SnSb₄Se₇ in C2/m by ML-r2SCAN+rVV10 -> bulk elastic modulus 33.4 GPa
Sc₆RuTe₂ in P-62m by ML-DFT (r2SCAN) -> bulk elastic modulus 77 GPa